| compound | method | remark | Young's modulus of elasticity [GPa] |
|---|---|---|---|
| melt-quenched amorphous Si0.44Mg0.3Al0.26O1.57 | ML-r2SCAN+rVV10 | a learned potential made the glass | 98 |
| amorphous La48Fe47Ge5 oxide | ML-r2SCAN+rVV10 | a learned potential made the glass | 82 |